## X1 phase yttrium monosilicate (100) surface
ML-r²SCAN results
ionisation energy: 6.1 eV

## calcium orthogermanate (010) surface in Pnma, no. 62
ML-r2SCAN+rVV10 results
ionisation energy: 5.3 eV

## Bi<sub>2</sub>SeF<sub>4</sub> (10-17) surface in R-3m, no. 166
ML-r²SCAN results
ionisation energy: 5.9 eV

## RhLaS<sub>3</sub> (210) surface in Pnma, no. 62
ML-r²SCAN results
ionisation energy: 5.0 eV